| compound | symmetry | functional | result |
|---|---|---|---|
| glassy GeAsTeSe (atomic ratio Ge:As:Te:Se = 8:16:24:52) | - | an ML model of a learned potential | density 4.57 g/cm³ |
| Sr<sub>2</sub>SnS<sub>4</sub>(111) surface | Cmmm, no. 65 | ML-r²SCAN+rVV10 | ionization energy 5.22 eV |